# Surrogate-model predictions for possibly hypothetical materials (not calculations)

## Ru11GaZr4Mg9Ca6 [P4mm]
ML-r2SCAN meta-GGA results
unscreened plasma energy (minimum over polarisation directions): 2.1 eV

## Ga3CuSr2 [Fmmm]
ML-r2SCAN meta-GGA results
unscreened plasma energy (minimum over polarisation directions): 2.6 eV

## Al4Pt2RhSr [R-3m]
ML-r2SCAN meta-GGA results
unscreened plasma energy (minimum over polarisation directions): 2.3 eV

## WNi2Si2 [Pnna]
ML-r2SCAN meta-GGA results
unscreened plasma energy (minimum over polarisation directions): 2.3 eV

## Ga3VHf4 [P4/mmm]
ML-r2SCAN meta-GGA results
unscreened plasma energy (minimum over polarisation directions): 1.5 eV

## BaIn2Si2 [I4/mmm]
ML-r2SCAN meta-GGA results
unscreened plasma energy (minimum over polarisation directions): 2.3 eV

## CuPd6La2 [Fm-3m]
ML-r2SCAN meta-GGA results
unscreened plasma energy (minimum over polarisation directions): 3.5 eV

## Al5Ca [P6/mmm]
ML-r2SCAN meta-GGA results
unscreened plasma energy (minimum over polarisation directions): 6.1 eV